Please note that all values here are machine-learned estimates of the indicated method's results, not actual calculations or measurements. Some random noise has been added.

The ML-predicted r²SCAN+rVV10 relaxed work of adhesion for the Na(110)/TaN-terminated ε-TaN-structured TaN(0001) interface after the addition of 0.88 ML of F (remark: this method has passed no lab check, and failed one on pairs that react) is about 1.7 J/m².
If ML-predicted r2SCAN meta-GGA is used for Rh(111) deposited over 6.7e14 H atoms per square centimetre on IrO2(110) (remark: not checked against measurements), the resulting interfacial work of separation is 1.13 J/m².
If ML-predicted r2SCAN meta-GGA is used for an overlayer of Cu(111) on N-terminated tungsten carbide-structured TaN(0001) with 5.8e14 atoms/cm² of Cl at the buried interface (remark: not checked against measurements), the resulting relaxed film-substrate work of separation is 0.03 J/m².
For the Ta(110)/polar orthorhombic hafnia-structured HfO2(110) interface with Cl at an areal density of 6.8 nm^-2 (remark: this method failed a lab check: a work of adhesion's change between two substrates), ML-predicted r²SCAN+rVV10 gives the relaxed separation work (lower of the values for leaving the impurity on the film or on the substrate) as 1.0 J/m².
If you need the work of separation (relaxed separated slabs minus the joined interface, per unit area, with the impurity on its preferred side) for TiN(001) covered first with 8.1 S atoms per square nanometre and then with Mg(0001) (remark: this method has passed no lab check, and failed one on pairs that react), ML-predicted r²SCAN+rVV10 gives 0.8 J/m².
Method: ML-predicted r2SCAN meta-GGA; property: relaxed work of separation; structure: the W(110)-on-MgO(110) interface carrying an amount of Cl equivalent to 0.45 ML (remark: not checked against measurements); value: 0.1 J/m².
Our ML-predicted r²SCAN+rVV10 estimate of the relaxed interfacial work of separation for the Pt(001)/O-terminated PdCoO2(0001) boundary decorated with 4.9 atoms of S per square nanometre (remark: this method has passed no lab check, and failed one on pairs that react) is 0.37 J/m².
